Surrogate-model predictions

We ran surrogate r²SCAN+rVV10 on Pt(100) (Fm-3m) on a FeSn(0001) (P6/mmm) substrate and found that its interface separation energy is 4.7 J m⁻².

We ran surrogate r²SCAN+rVV10 on KF(100) (Fm-3m) on a HfSe3(101) (P21/m) substrate and found that its interface separation energy is 0.23 J m⁻².

When P63/mmc AuSn(10-10) on P4/mmm PdHg(110) is calculated with surrogate r²SCAN+rVV10, the interface separation energy is 1.49 J m⁻².

When I4/m Ta4N5(100) on Fm-3m TiN(100) is calculated with surrogate r²SCAN+rVV10, the interface separation energy is 1.91 J m⁻².

When Pb(111) (Fm-3m) on a TiAlN2(110) (P4/mmm) [rock salt (100)] substrate is calculated with surrogate r²SCAN+rVV10, the interface separation energy is 0.76 J m⁻².

We ran surrogate r²SCAN+rVV10 on Zn(0001) (P63/mmc) on a Sn(110) (I41/amd) substrate and found that its interface separation energy is 0.98 J m⁻².

When ZnGeP2(110) (I-42d) on a La2GeI2(0001) (R-3m) substrate is calculated with surrogate r²SCAN+rVV10, the interface separation energy is 0.22 J m⁻².

When an Ir(111)/MgO(110) (rock salt type) stack is calculated with surrogate r²SCAN+rVV10 (remark: this method failed a lab check: a work of adhesion's change between two substrates), the work of interfacial separation per unit area is 2.16 J m⁻².

When P63/mmc NbSe2(0001) on I4/mcm CuAl2(101) is calculated with surrogate r²SCAN+rVV10, the interface separation energy is 1.19 J m⁻².

We ran surrogate r²SCAN+rVV10 on P63/mcm Zr5Al3C(0001) on P4/mmm FePt(100) and found that its interface separation energy is 4.15 J m⁻².

When P4/mmm NbIr(100) on Pm-3m BaSnO3(100) is calculated with surrogate r²SCAN+rVV10 (remark: this method failed a lab check: work of separation), the interface separation energy is 3.05 J m⁻².

We ran surrogate r²SCAN+rVV10 on Ba3As14(010) (P21/c) on a VFeSb(110) (F-43m) substrate and found that its interface separation energy is 1.92 J m⁻².

We ran surrogate r²SCAN+rVV10 on C2/m Y2Si2O7(110) on R-3m YOF(01-12) and found that its interface separation energy is 1.59 J m⁻².

When P6/mmm HfB2(0001) on P-62m Pd2Si(0001) is calculated with surrogate r²SCAN+rVV10, the interface separation energy is 4.69 J m⁻².

We ran surrogate r²SCAN+rVV10 on TiIr3(111) (Pm-3m) on a NdTe(100) (Fm-3m) substrate and found that its interface separation energy is 2.51 J m⁻².

We ran surrogate r²SCAN+rVV10 on a Mg(0001)/SiC(110) (zinc blende structure) stack (remark: this method failed its lab check) and found that its work of interfacial separation per unit area is 2.2 J m⁻².

We ran surrogate r²SCAN+rVV10 on Pm-3n V3Ge(110) on P63/mmc Mo2GaC(10-10) and found that its interface separation energy is 4.13 J m⁻².

We ran surrogate r²SCAN+rVV10 on Rh2S3(001) (Pbcn) on a MnO2(110) (P42/mnm) substrate and found that its interface separation energy is 1.33 J m⁻².

When KPrO2(10-14) (R-3m) on a Sb2Te3(0001) (R-3m) substrate is calculated with surrogate r²SCAN+rVV10, the interface separation energy is 0.45 J m⁻².

We ran surrogate r²SCAN+rVV10 on V2AlC(0001) (P63/mmc) on a La(100) (Fm-3m) substrate and found that its interface separation energy is 2.96 J m⁻².

We ran surrogate r²SCAN+rVV10 on NbAs2(20-1) (C2/m) on a NiTe2(0001) (P-3m1) substrate and found that its interface separation energy is 0.83 J m⁻².

We ran surrogate r²SCAN+rVV10 on P6/mmm FeSn(20-21) on P63/mmc Ru(10-11) and found that its interface separation energy is 3.96 J m⁻².

We ran surrogate r²SCAN+rVV10 on Ta5B6(010) (Cmmm) on a MgSe2(110) (Pa-3) substrate (remark: this method failed a lab check: work of separation) and found that its interface separation energy is 1.63 J m⁻².

When YPt3(100) (Pm-3m) on a SrTl(100) (Pm-3m) substrate is calculated with surrogate r²SCAN+rVV10, the interface separation energy is 3.25 J m⁻².